# A fitted model's guesses for materials that may not exist (not first-principles results)

| crystal | space group | case | method | remark | result |
|---|---|---|---|---|---|
| Ti5Se4 | I4/m | (110) surface | ML-RPBE | - | RPBE adsorption energy of N -0.43 eV |
| Mg3Ta2SbAs3O18 | P-31c | - | ML-r²SCAN | - | electron effective mass 0.76 m_0 |
| NiRh2SnO6 | R3 | - | ML-r²SCAN | - | ε_s 12.7 |
| amorphous Sb13Se74S13 | - | - | ML-r²SCAN+rVV10 | a learned potential made the glass | mass density 4.29 g cm⁻³ |